Estimated by a model fitted to DFT

Compound & Method & Remark & Result \\
\hline
SrCl$_{2}$ (111)/RbLuSe$_{2}$ (0001) interface & estimated r2SCAN+rVV10 & - & work of interfacial separation 0.19 J/m2 \\
P63/mmc Ti3SiC2(0001) on P-31m Ta2N(0001) & estimated r2SCAN+rVV10 & - & work of interfacial separation 6.21 J/m2 \\
Sn (100) on Y-ended YB$_{2}$ (0001) & estimated r2SCAN+rVV10 & this method has passed no lab check, and failed one on pairs that react & work of separation (WoS) 2.32 J/m2 \\
TiB$_{2}$ (0001)/Pb (111) interface & estimated r2SCAN+rVV10 & - & work of interfacial separation 2.79 J/m2 \\
Pd$_{3}$B (010)/B$_{6}$O (0001) interface & estimated r2SCAN+rVV10 & this method failed a lab check: work of separation & work of interfacial separation 3.2 J/m2 \\
HoTe (100)/TmN (100) interface & estimated r2SCAN+rVV10 & this method failed a lab check: work of separation & work of interfacial separation 0.96 J/m2 \\
Ibam Ba2ZnSb2(010) on R-3m SrCN2(11-20) & estimated r2SCAN+rVV10 & - & work of interfacial separation 0.66 J/m2 \\
ZrNi$_{3}$ (0001)/NbGa$_{3}$ (001) interface & estimated r2SCAN+rVV10 & - & work of interfacial separation 3.51 J/m2 \\